# Neural-network predictions for real and hypothetical materials

compound  space group  theory  hole density of states mass [m_e]
LaY3O6  C2/c  ML-r2SCAN  5
Y2Ba3Ge4O14  P321  ML-r2SCAN  9